# Predictions of a model fitted to DFT for known or invented materials (not first-principles results)

1. (001)-oriented SrGaH5 surface [Pnma, orthorhombic], from the bulk band edges: ML-DFT-HSE06 ionization energy 6.21 eV
2. SrGaF5 [I4/m, tetragonal]: ML-r2SCAN0 (remark: without LO-TO splitting) ω_max(Γ) 605 cm^-1
3. Ca7TaC2NO12 [P31, trigonal]: ML-r2SCANh high-frequency dielectric constant 3.14
4. RaIn4S7 [Pc, monoclinic]: ML-DFT-r2SCAN effective mass of electrons 0.28 mₑ
5. CaSnO3/PbHf0.5Ge0.5O3 heterojunction, strained to CaZrO3 (001): an ML model of a dielectric-dependent hybrid+SOC (remark: this method failed a lab check) electron barrier from CaSnO3 into PbHf0.5Ge0.5O3 -0.07 eV
6. amorphous B-doped HfO2 (24 cation % B): ML-r2SCAN+rVV10 (remark: a learned potential made the glass) E_form -3.48 eV per atom
7. ordered Ge0.8Sn0.2P2 [R3m, rhombohedral]: ML-DFT-r2SCAN predicted band gap Eg 0.00 eV
8. LaNdY2Sb2 [P3m1, trigonal], neutral V_{Nd} defect, Nd-rich conditions: ML-r2SCAN+rVV10 energy of formation 1.75 eV
9. ScPd2Ga/InP(100) interface: ML-DFT-r2SCAN γ_int 0.23 J m⁻²
10. Mn [P63/mmc, hexagonal], Rh in dilute solid solution: ML-DFT-r2SCAN heat of solution ΔH_sol from the pure element -0.94 eV
11. amorphous Si-Sn-In-Zr-O (cation ratio Si:Sn:In:Zr = 29:27:25:19): ML-r2SCAN+rVV10 (remark: a learned potential made the glass) E_form -2.46 eV per atom
12. Ba2Ni5P4 [C2/m, monoclinic]: ML-DFT-r2SCAN room-temperature resistivity 70 μΩ cm
13. amorphous Pb-doped GeO2 (18 cation % Pb): ML-r2SCAN+rVV10 (remark: a learned potential made the glass) E_form -1.68 eV per atom
14. BaMo(PO4)2 [P-1], Ba migration by the vacancy mechanism, charge: 2, path: the easiest: ML-r2SCAN+U on a learned potential's paths Em 1.75 eV
15. CsNa2Cd2P3I4 [R3, rhombohedral]: ML-r2SCAN+rVV10 predicted band gap Eg 2.15 eV
16. SrRh2P2 [I4/mmm, tetragonal]: ML-DFT-r2SCAN predicted band gap Eg 0.00 eV
17. tetragonal Ba2CaWO6(112)/monoclinic BaTi2O5(001) junction: ML-r2SCAN+rVV10 (remark: this method failed a lab check) ideal work of separation (W_sep) 1.19 J m⁻²
18. Hf3TiPb4S2O14 [P-1]: ML-DFT-HSE06 high-frequency dielectric constant 4.75
19. amorphous (Sn0.58Ge0.42)O2: ML-r2SCAN+rVV10 (remark: a learned potential made the glass) E_form -1.68 eV per atom
20. amorphous Sb56S44: ML-r2SCAN+rVV10 (remark: a learned potential made the glass) mass density 4.73 g cm⁻³
21. a-Al0.7La0.3O1.5–Si interface: ML-r2SCAN with hybrid band edges (remark: a learned potential made the glass; this method failed a lab check) electron barrier from Si into Al0.7La0.3O1.5 1.83 eV
22. NbRhS4 (2L): ML-r2SCAN+rVV10 (remark: this method failed a lab check) work of adhesion (Wad) 0.343 J m⁻²
23. NaMgPO4 [Pnma, orthorhombic]: ML-DFT-r2SCAN static εr 6.41
24. C10H18MnN4O10 [C2/m, monoclinic]: ML-r2SCAN+U bulk elastic modulus 23.5 GPa
25. amorphous Sn-Ga-Si-O (cation ratio Sn:Ga:Si = 65:18:17): ML-r2SCAN+rVV10 (remark: a learned potential made the glass) E-modulus 113 GPa
26. Ba2TaCu10Ag2P5 [P4/mmm, tetragonal]: ML-DFT-r2SCAN plasma energy 3.20 eV
27. Sc4Ag4Hg2Rh4S15 [Cm], at 300 K: ML-DFT-r2SCAN monoisotopic lattice thermal conductivity 1.02 W m-1 K-1
28. (01-12)-oriented BP surface [R-3m, rhombohedral]: ML-r2SCAN+rVV10 ionization energy 5.41 eV
29. ZrSiTe/1L-WSe2 junction: ML-r2SCAN+rVV10 unrelaxed interfacial cleavage energy 0.28 J m⁻²
30. ZnSe0.0625Te0.9375/GaSb heterojunction, strained to InAs (001): ML-HSE06+SOC (remark: this method failed a lab check) hole barrier from ZnSe0.0625Te0.9375 into GaSb -0.77 eV
31. MgMo3Se4 [P-1, triclinic]: ML-r2SCAN+rVV10 (remark: without LO-TO splitting) ω_max(Γ) 330 cm^-1
32. Na2Gd2PuH2Br10 [P63, hexagonal]: ML-r2SCAN+rVV10 effective mass of electrons 41 mₑ